Approximate values from a learned model (not simulated directly).

crystal & space group & case & functional & remark & result \\
\hline
SbGd4Te3 & R-3 & - & ML-r2SCAN+rVV10 & - & estimated band-gap energy 0.00 eV \\
Pm-3m TbMg(111) on R-3c Al2O3(0001) & - & - & ML-r2SCAN+rVV10 with HSE06 band edges & this method failed a lab check; 4f levels left out & n-SBH 2.90 eV \\
indium monoarsenide (InAs) & P6_3mc & nickel at the indium position (Ni_In) & ML-r2SCAN+rVV10 with HSE06 band edges & further charges may be stable & (0/1-) CTL above the VBM 0.25 eV \\
orthorhombic GeS(001)/face-centered cubic Au(111) interface, fit 2 & - & - & ML-r2SCAN+rVV10 & this method failed a lab check & ideal work of separation (W_sep) 0.89 J/m^2 \\
MgAl8HgAs8S2 & R3m & - & ML-DD-r2SCANH with spin-orbit coupling & - & estimated band-gap energy 2.22 eV \\
AgCd2InSe4 & I-42m & N on Se's site & ML-r2SCAN+rVV10 with HSE06 band edges & further charges may be stable & (0/1-) CTL above the VBM 0.22 eV \\
cubic SrO(100)/cubic MgRh2O4(100) & - & - & ML-r2SCAN+rVV10 with HSE06 band edges & - & Ev(SrO) - Ev(MgRh2O4) -0.31 eV \\
Ra2Ge3O8 & C2/m & (10-1)-oriented surface & an ML model of the study of adsorption in HSE06 (starting from r2SCAN's structures) & - & HSE06 adsorption energy of H 0.55 eV \\
yttrium monoaluminate (YAlO3) & P6_3/mmc & Y/Al site exchange, charge: 0 & ML-r2SCAN & - & site-exchange energy for two neighboring atoms 3.21 eV \\
γ-tantalum oxide nitride & - & cadmium at an interstitial site (Cd_i) & an ML model of the study of a defect (r2SCAN, against HSE06's band edges, with one trapped carrier's self-interaction removed) & further charges may be stable & ΔHf of the defect at EF = E_VBM + Eg/2 in its most favorable growth limit 0.07 eV \\
Sn2I3Br & P-3m1 & - & ML-r2SCAN+rVV10 & - & electron band mass 0.39 m_0 \\
LaScO3(001) (orthorhombic perovskite structure)–Sn(100) interface & - & - & ML-r2SCAN+rVV10 & this method failed a lab check & separation work 0.82 J/m^2 \\
TiMnZn6Pd2Pt2 & I4/mmm & (001)-oriented surface & ML-r2SCAN & - & specific surface energy 1.43 J/m^2 \\
CaNi2Sn2 & P4/nmm & (110)-oriented surface & ML-r2SCAN & - & workfunction 3.95 eV \\
K4O & I4_1/amd & (001)-oriented surface & ML-r2SCAN+rVV10 & - & workfunction 2.25 eV \\
melt-quenched amorphous AsTeSe (atomic ratio As:Te:Se = 64:23:13) & - & - & an ML model of a learned potential & - & ρ 4.87 g cm⁻³ \\